Machine-learning estimates, not calculations

surrogate r²SCAN+rVV10 predicts that a Pu2C3-type Y2C3(100)/tetragonal K2MgH4(001) junction (remark: this method failed a lab check: work of separation) has a work of separation of 0.63 J m-2. surrogate r²SCAN+rVV10 predicts that Fe(110) deposited on B-terminated ScB2(11−21) (remark: this method has passed no lab check, and failed one on pairs that react) has a work of separation of 4.66 J m-2. surrogate r²SCAN+rVV10 gives a TiO2(101) [P42/mnm]/orthorhombic Ag2GeO3(010) junction a work of separation of 1.63 J m-2. surrogate r²SCAN+rVV10 predicts that a tetragonal Mn3Ga(001)/cubic CsAu(100) junction (remark: this method failed a lab check: work of separation) has a work of separation of 1.17 J m-2. surrogate r²SCAN+rVV10 gives Pm-3m SmRh(111) on C2/m In2Ge2O7(010) (remark: this method failed a lab check: work of separation) a work of separation of 3.17 J m-2. surrogate r²SCAN+rVV10 gives a tetragonal Zr3Te(110)/cubic CsPbCl3(110) junction (remark: this method failed a lab check: work of separation) a work of separation of 1.73 J m-2. surrogate r²SCAN+rVV10 gives a tetragonal NiF2(100)/chalcopyrite AgInTe2(110) junction a work of separation of 0.45 J m-2. surrogate r²SCAN+rVV10 predicts that P4/mmm CoPt(001) on I-42d AgGaS2(110) (remark: this method failed a lab check: work of separation) has a work of separation of 2.53 J m-2. surrogate r²SCAN+rVV10 predicts that Pm-3m FeCo(110) on P-3m1 La2O3(0001) (remark: this method failed a lab check: work of separation) has a work of separation of 1.27 J m-2. surrogate r²SCAN+rVV10 predicts that a hexagonal Mn5Ge3(10-10)/pyrochlore Bi2Ir2O7(100) junction has a work of separation of 2.15 J m-2. surrogate r²SCAN+rVV10 predicts that V(110) deposited on B-terminated TiB2(0001) (remark: this method has passed no lab check, and failed one on pairs that react) has a work of separation of 7.15 J m-2. surrogate r²SCAN+rVV10 predicts that a C15 ScNi2(111)/cubic Fe(111) junction has a work of separation of 3.95 J m-2. surrogate r²SCAN+rVV10 gives P63/mmc Ru(10-10) on P63/mmc RhTe(10-10) a work of separation of 2.39 J m-2. surrogate r²SCAN+rVV10 predicts that a L12 NbRh3(110)/L12 ScRh3(100) junction has a work of separation of 5.16 J m-2. surrogate r²SCAN+rVV10 gives a cubic C(110)/stannite Cu2CdGeTe4(110) junction a work of separation of 1.54 J m-2. surrogate r²SCAN+rVV10 predicts that Pm-3m TbMg(111) on Fm-3m Pt(110) has a work of separation of 4.88 J m-2. surrogate r²SCAN+rVV10 predicts that a trigonal Ta2C(0001)/cubic HfRu(110) junction has a work of separation of 4.85 J m-2. surrogate r²SCAN+rVV10 gives an orthorhombic NiSi(001)/rhombohedral Y2C(0001) junction a work of separation of 2.92 J m-2. surrogate r²SCAN+rVV10 gives P6222 NbGe2(0001) on Pmmn CuTe(001) a work of separation of 0.89 J m-2. surrogate r²SCAN+rVV10 predicts that a C49 ZrSi2(001)/tetragonal CoPt(100) junction has a work of separation of 4.04 J m-2. surrogate r²SCAN+rVV10 predicts that a tetragonal Nb3B2(100)/tetragonal CdSnP2(101) junction (remark: this method failed a lab check: work of separation) has a work of separation of 2.93 J m-2. surrogate r²SCAN+rVV10 predicts that a cubic TiIr3(111)/hexagonal Re(0001) junction has a work of separation of 6.4 J m-2. surrogate r²SCAN+rVV10 predicts that a hexagonal Be(0001)/antiperovskite Ti3InN(110) junction has a work of separation of 3.57 J m-2. surrogate r²SCAN+rVV10 predicts that Pt(111) deposited on YSi(010) (remark: this method has passed no lab check, and failed one on pairs that react) has a work of separation of 3.87 J m-2. surrogate r²SCAN+rVV10 predicts that a chalcopyrite CuBS2(101)/orthorhombic Si2N2O(110) junction has a work of separation of 1.13 J m-2. surrogate r²SCAN+rVV10 gives a rhombohedral Ca2Pt3O8(0001)/rhombohedral RbSmO2(0001) junction a work of separation of 1.05 J m-2. surrogate r²SCAN+rVV10 predicts that CuAu(101) deposited on CaSnO3(001) (remark: this method failed a lab check: a work of adhesion's change between two substrates) has a work of separation of 1.19 J m-2. surrogate r²SCAN+rVV10 predicts that an ε-Cu15Si4(110)/hexagonal TaSi2(10-10) junction has a work of separation of 3.73 J m-2. surrogate r²SCAN+rVV10 predicts that a hexagonal Ru(0001)/rhombohedral NaBiO3(0001) junction (remark: this method failed a lab check: work of separation) has a work of separation of 3.66 J m-2. surrogate r²SCAN+rVV10 gives an orthorhombic V6Si5(011)/hexagonal Ti2GaC(10-10) junction a work of separation of 2.58 J m-2. surrogate r²SCAN+rVV10 predicts that Fm-3m Pd(111) on I-43m Li3NbO4(110) (remark: this method failed a lab check: work of separation) has a work of separation of 0.95 J m-2. surrogate r²SCAN+rVV10 gives an orthorhombic CoGe2(201)/tetragonal CoSn2(110) junction a work of separation of 1.6 J m-2.